Approximate values from a learned model for possibly hypothetical materials:

[ML-r2SCAN] CaY2Pt6 in P6/mmm: plasma frequency = 3.81 eV
[ML-r2SCAN] YNiRhGa2 in P4/nmm: plasma frequency = 4.28 eV
[ML-r2SCAN] GaPdNa5 in P4/mmm: plasma frequency = 4.63 eV
[ML-r2SCAN] Pt13Cu19 in Fm-3m: plasma frequency = 4.64 eV
[ML-r2SCAN] La2Au5Zn12 in R-3m: plasma frequency = 3.95 eV
[ML-r2SCAN] La2Zn3Ge in Pmm2: plasma frequency = 2.92 eV
[ML-r2SCAN] Y10Ti9In4B2C6 in P63/mmc: plasma frequency = 1.62 eV
[ML-r2SCAN] BaAgAl2 in Cmcm: plasma frequency = 3.91 eV
[ML-r2SCAN] Y5Ge9Sb6Rh5 in Cmc21: plasma frequency = 2.42 eV
[ML-r2SCAN] Ta2VRu5B2 in P4/mbm: plasma frequency = 2.82 eV
[ML-r2SCAN] Mg2NiZn2 in Ibam: plasma frequency = 5.16 eV
[ML-r2SCAN] Hf3Sc3NiSn2 in Pnma: plasma frequency = 1.95 eV
[ML-r2SCAN] La4Zn8In3Ni4Rh6 in P3m1: plasma frequency = 2.96 eV
[ML-r2SCAN] Pa3Sb4 in I-43d: plasma frequency = 1.20 eV
[ML-r2SCAN] MgCrSe2 in P4/mmm: plasma frequency = 3.08 eV
[ML-r2SCAN] LaPd2Ga2 in Cmmm: plasma frequency = 5.11 eV
[ML-r2SCAN] Y14Cu4Ni3Rh6 in P4mm: plasma frequency = 3.92 eV
[ML-r2SCAN] Sc2ZrCu9 in R-3m: plasma frequency = 3.79 eV
[ML-r2SCAN] Pd9SnBi2 in P4/mmm: plasma frequency = 3.41 eV
[ML-r2SCAN] W2S5B2Sb in P4/mbm: plasma frequency = 2.58 eV
[ML-r2SCAN] Ca3Zn2 in P42/mnm: plasma frequency = 3.07 eV
[ML-r2SCAN] BaYTi2 in Cmcm: plasma frequency = 1.96 eV
[ML-r2SCAN] ScIn4Sn5 in P4/mmm: plasma frequency = 6.97 eV
[ML-r2SCAN] MnFe4Ir8Pt12W in P4/mmm: plasma frequency = 3.63 eV